Estimated by a model fitted to DFT

1. ScGe(111) [Cmcm] grown on MgAl$_{2}$Se$_{4}$(0001) [R$\bar{3}$m]: surrogate r2SCAN+rVV10 (remark: this method failed a lab check: work of separation) work of separation 0.35 J/m²
2. Mo$_{2}$C(111) [Pbcn] grown on SrGa$_{4}$(101) [I4/mmm]: surrogate r2SCAN+rVV10 work of separation 3.13 J/m²